Surrogate-model predictions

We ran ML-r²SCAN+rVV10 on TaP(001) with a NbP(001) overlayer and found that its work of separation is 6.7 J m⁻².

We ran ML-r²SCAN+rVV10 on KCl(110) with a Ti₂GaN(0001) overlayer (remark: this method failed a lab check: work of separation) and found that its work of separation is 0.6 J m⁻².